Machine-learning estimates, not calculations

1. 4H-silicon carbide, defect pair of a substitutional tin impurity at the carbon site and interstitial nickel (Sn_{C}–Ni_{i}): ML-predicted HSE06 binding energy (positive if they attract) (Fermi level at the conduction band's bottom) 0.42 eV
2. monoclinic hafnia, defect pair of a substitutional silicon impurity at the hafnium site and interstitial potassium (Si_{Hf}–K_{i}): estimated HSE06 (remark: shallow levels aren't counted) transition level above valence band (0/-1) 4.69 eV
3. hexagonal lanthana, defect pair of a substitutional zirconium impurity at the lanthanum site and interstitial manganese (Zr_{La}–Mn_{i}): ML-predicted HSE06 binding energy (positive if they attract) (Zr_La(+1) + Mn_i(0) → Zr_La–Mn_i(+1)) 0.53 eV
4. zinc-blende indium(III) phosphide, defect pair of a substitutional gallium impurity at the phosphorus site and a substitutional sulfur impurity at the phosphorus site (Ga_{P}–S_{P}): ML-predicted HSE06 binding energy (positive if they attract) (Ga_P(+1) + S_P(+1) → Ga_P–S_P(+2)) -0.09 eV
5. ZrO2 in P42/nmc, S migration by the interstitial mechanism, tetragonal, charge 0: ML-HSE06 migration barrier 0.99 eV
6. rutile titania in P4_2/mnm, #136, defect pair of a substitutional magnesium impurity at the titanium site and interstitial iron (Mg_{Ti}–Fe_{i}): surrogate HSE06 (remark: shallow levels aren't counted) transition level above valence band (+1/0) 1.31 eV
7. zinc-blende ZnSe in F-43m, #216, rhenium diffusing interstitially, charge state +1: ML-predicted r2SCAN migration barrier 1.08 eV
8. α-aluminum oxide, defect pair of interstitial chromium and interstitial copper (Cr_{i}–Cu_{i}): ML-HSE06 binding energy (positive if they attract) (Cr_i(+3) + Cu_i(+2) → Cr_i–Cu_i(+5)) -1.51 eV
9. wurtzite gallium(III) nitride, defect pair of a substitutional beryllium impurity at the gallium site and a substitutional tellurium impurity at the nitrogen site (Be_{Ga}–Te_{N}): ML-estimated HSE06 binding energy (positive if they attract) (Be_Ga(0) + Te_N(+2) + h⁺ → Be_Ga–Te_N(+3)) 2.19 eV
10. bixbyite indium(III) oxide in Ia-3, #206, defect pair of a substitutional boron impurity at the indium site and a substitutional beryllium impurity at the indium site (B_{In}–Be_{In}): ML-HSE06 binding energy (positive if they attract) (B_In(0) + Be_In(-1) → B_In–Be_In(-1)) 0.09 eV
11. w-aluminum nitride, defect pair of a substitutional hafnium impurity at the aluminum site and interstitial chlorine (Hf_{Al}–Cl_{i}): ML-estimated HSE06 (remark: shallow levels aren't counted) transition level above valence band (0/-1) 5.21 eV
12. silicon-I, defect pair of interstitial chlorine and interstitial lithium (Cl_{i}–Li_{i}): ML-predicted HSE06 (remark: shallow levels aren't counted) transition level above valence band (+2/+1) 0.67 eV
13. β-gallium(III) oxide, defect pair of a substitutional rhenium impurity at the gallium site and interstitial copper (Re_{Ga}–Cu_{i}): estimated HSE06 binding energy (positive if they attract) (Re_Ga(+2) + Cu_i(+2) → Re_Ga–Cu_i(+4)) -1.18 eV
14. cubic BAs, Cu on B's site next to interstitial K: ML-estimated HSE06 binding energy (positive if they attract) (Cu_B(-1) + K_i(+1) → Cu_B–K_i(0)) 0.88 eV
15. GeO2 in P42/mnm, Br migration by the interstitial mechanism, rutile, charge -1: ML-estimated r2SCAN migration barrier 0.4 eV
16. beta-silicon nitride in P6_3/m, #176, defect pair of a vacant silicon site and interstitial sodium (Va_{Si}–Na_{i}): surrogate HSE06 binding energy (positive if they attract) (v_Si(-3) + Na_i(+1) → v_Si–Na_i(-2)) 3.97 eV